At the ML-hybrid DFT (HSE06) level, monoclinic Bi₂Te₂O₉ (Cc, monoclinic) shows a predicted band gap of 3.66 eV.

According to ML-DFT (r2SCAN), a tetragonal strontium peroxide(001) slab (I4/mmm, tetragonal) has a surface energy per unit area of 0.33 J/m2.

At the ML-DFT (r2SCAN) level, a hexagonal HfTa₄GeN₅(213̄0) slab (P6₃mc, hexagonal) shows an E_vac − EF of 3.83 eV.

According to ML-DFT (r2SCAN), tetragonal SrAg₂ZrF₈ (I4̄, tetragonal) (remark: without LO-TO splitting) has a highest Γ-point phonon frequency of 485 cm⁻¹.